Machine-learning estimates, not calculations

{"compound": "Fm-3m Pt(111) on P-3m1 ZrTe2(0001)", "method": "ML-r2SCAN+rVV10", "work of separation [J/m^2]": 1.14}
{"compound": "P63/mmc Be(0001) on I-42d CuPN2(110)", "method": "ML-r2SCAN+rVV10", "remark": "this method failed a lab check: work of separation", "work of separation [J/m^2]": 3.07}
{"compound": "trigonal TiTe₂(0001)/wurtzite-kesterite Ag₂ZnSiS₄(010) interface", "method": "ML-r2SCAN+rVV10", "remark": "this method failed a lab check: work of separation", "work of separation [J/m^2]": 0.32}
{"compound": "Ca(111) on rock salt-type LiF(001)", "method": "ML-r2SCAN+rVV10", "remark": "this method failed a lab check: a work of adhesion's change between two substrates", "work of separation [J/m^2]": 0.25}
{"compound": "rhombohedral NaInSe₂(011̄2)/orthorhombic Ba₂ZnBi₂(011) interface", "method": "ML-r2SCAN+rVV10", "work of separation [J/m^2]": 0.83}
{"compound": "cubic ScAs(100)/cubic TaN(100) interface", "method": "ML-r2SCAN+rVV10", "work of separation [J/m^2]": 1.52}
{"compound": "cubic SrPd₂(110)/tetragonal Zr₃Te(100) interface", "method": "ML-r2SCAN+rVV10", "work of separation [J/m^2]": 2.7}
{"compound": "Pnma ZrGe(010) on P63/mmc Pt2Si3(0001)", "method": "ML-r2SCAN+rVV10", "work of separation [J/m^2]": 2.83}
{"compound": "tetragonal YB₄(100)/rhombohedral PtTe(0001) interface", "method": "ML-r2SCAN+rVV10", "work of separation [J/m^2]": 1.55}
{"compound": "palmierite-type Ba₃V₂O₈(011̄2)/rhombohedral RhF₃(101̄4) interface", "method": "ML-r2SCAN+rVV10", "work of separation [J/m^2]": 1.45}
{"compound": "orthorhombic PdSi(111)/cubic ZrRu(100) interface", "method": "ML-r2SCAN+rVV10", "work of separation [J/m^2]": 5.01}
{"compound": "hexagonal HfB₂(0001)/rhombohedral LaAlO₃(101̄4) interface", "method": "ML-r2SCAN+rVV10", "remark": "this method failed a lab check: work of separation", "work of separation [J/m^2]": 2.37}
{"compound": "trigonal NiTe₂(0001)/orthorhombic Pd₃S(001) interface", "method": "ML-r2SCAN+rVV10", "work of separation [J/m^2]": 1.67}
{"compound": "cubic ScPd₃(100)/tetragonal YSi₂(101) interface", "method": "ML-r2SCAN+rVV10", "work of separation [J/m^2]": 3.33}
{"compound": "P63/mmc Hf(10-11) on I41/amd CaCrO4(110)", "method": "ML-r2SCAN+rVV10", "remark": "this method failed a lab check: work of separation", "work of separation [J/m^2]": 3.66}
{"compound": "cubic PdCu₃(100)/tetragonal Ba₂Nb₅O₉(001) interface", "method": "ML-r2SCAN+rVV10", "work of separation [J/m^2]": 1.49}
{"compound": "Pm-3m LaPb3(110) on Fm-3m Rb2Se(111)", "method": "ML-r2SCAN+rVV10", "remark": "this method failed a lab check: work of separation", "work of separation [J/m^2]": 0.47}
{"compound": "orthorhombic Zr₂Se(110)/cubic Ir₃Ge₇(110) interface", "method": "ML-r2SCAN+rVV10", "work of separation [J/m^2]": 2.95}
{"compound": "marcasite-type NiSb₂(010)/cubic YIr₂(111) interface", "method": "ML-r2SCAN+rVV10", "work of separation [J/m^2]": 2.34}
{"compound": "orthorhombic Cr₃C₂(101)/hexagonal Mg(0001) interface", "method": "ML-r2SCAN+rVV10", "work of separation [J/m^2]": 2.41}
{"compound": "tetragonal BaS₃(001)/B1 CdO(100) interface", "method": "ML-r2SCAN+rVV10", "work of separation [J/m^2]": 0.34}
{"compound": "hexagonal BeO(101̄0)/L-Mg₂NF(001) interface", "method": "ML-r2SCAN+rVV10", "work of separation [J/m^2]": 1.25}
{"compound": "Pm-3m NbIr3(110) on Immm Sr2PdO3(001)", "method": "ML-r2SCAN+rVV10", "remark": "this method failed a lab check: work of separation", "work of separation [J/m^2]": 2.12}
{"compound": "tetragonal YB₄(100)/tetragonal Pt₂Si(101) interface", "method": "ML-r2SCAN+rVV10", "work of separation [J/m^2]": 3.01}
{"compound": "F-43m CdSe(110) on P4/nmm LaCuOSe(100)", "method": "ML-r2SCAN+rVV10", "work of separation [J/m^2]": 0.56}
{"compound": "M-GdNbO₄(010)/zircon-type HfSiO₄(110) interface", "method": "ML-r2SCAN+rVV10", "work of separation [J/m^2]": 1.11}
{"compound": "P-3m1 La2O3(0001) on F-43m BeS(111)B", "method": "ML-r2SCAN+rVV10", "work of separation [J/m^2]": 1.53}
{"compound": "cubic MgS(100)/orthorhombic La₃TaO₇(001) interface", "method": "ML-r2SCAN+rVV10", "work of separation [J/m^2]": 1.22}
{"compound": "Fm-3m Th(100) on Fm-3m Al(100)", "method": "ML-r2SCAN+rVV10", "work of separation [J/m^2]": 2.38}
{"compound": "trigonal ZrTe₂(0001)/hexagonal YSi₂(112̄0) interface", "method": "ML-r2SCAN+rVV10", "work of separation [J/m^2]": 0.67}
{"compound": "tetragonal NbPd₃(112)/layered perovskite Ca₃Ti₂O₇(110) interface", "method": "ML-r2SCAN+rVV10", "remark": "this method failed a lab check: work of separation", "work of separation [J/m^2]": 1.54}
{"compound": "tetragonal TiAlN₂(001) [rock salt (100)]/rhombohedral Ba₂NF(101̄4) interface", "method": "ML-r2SCAN+rVV10", "remark": "this method failed a lab check: work of separation", "work of separation [J/m^2]": 1.61}